Surrogate-model predictions

estimated DFT-r2SCAN predicts that Ni migration by the interstitial mechanism in C (Fd-3m) (diamond-cubic, charge +2) has a migration barrier of 1.07 eV.
estimated DFT-HSE06 predicts that a Lu atom occupying a Hf lattice site paired with a Sn atom occupying a Hf lattice site in monoclinic hafnium oxide (P2₁/c) has a binding energy (positive if they attract) (between neutral defects) of 0.15 eV.
estimated DFT-HSE06 predicts that F on Si's site next to Zr on Si's site in diamond cubic Si (Fd-3m) has a binding energy (positive if they attract) (Fermi level at the valence band's top) of 1.23 eV.
surrogate DFT-HSE06 predicts that a Na atom occupying a Zr lattice site paired with a Si atom occupying a Zr lattice site in monoclinic zirconia (remark: shallow levels aren't counted) has a transition level below conduction band (-1/-3) of 3.38 eV.
surrogate DFT-HSE06 predicts that S on O's site next to interstitial N in beta-Ga2O3 (C2/m) (remark: shallow levels aren't counted) has a transition level below conduction band (+5/+3) of 3.31 eV.
ML-predicted DFT-HSE06 predicts that a N atom occupying an O lattice site paired with a Ta atom occupying an Al lattice site in alpha-alumina has a binding energy (positive if they attract) (N_O(+1) + Ta_Al(+2) → N_O–Ta_Al(+3)) of -0.55 eV.
estimated DFT-HSE06 gives a C atom occupying a N lattice site paired with a Mg atom occupying a B lattice site in zinc-blende boron nitride a binding energy (positive if they attract) (between neutral defects) of 1.14 eV.
estimated DFT-HSE06 predicts that a Se atom occupying an O lattice site paired with interstitial Li in C-type yttrium oxide (remark: shallow levels aren't counted) has a transition level above valence band (+3/+1) of 1.15 eV.
ML-predicted DFT-r2SCAN gives interstitial Ta diffusion in bulk 2H-tungsten diselenide (P6₃/mmc) (q=+1) a migration barrier of 1.67 eV.
ML-estimated DFT-HSE06 gives As on Be's site next to a vacancy of Be in wurtzite BeO (P63mc) (remark: shallow levels aren't counted) a transition level above valence band (+1/0) of 3.63 eV.
ML-DFT-HSE06 predicts that an Al atom occupying a Mg lattice site paired with an Y atom occupying a Mg lattice site in magnesium oxide (remark: shallow levels aren't counted) has a transition level above valence band (+1/0) of 6.18 eV.
ML-predicted DFT-HSE06 predicts that migration of the Br_Ge–Va_Ge pair in germanium (q=+2) has a migration barrier of 1.64 eV.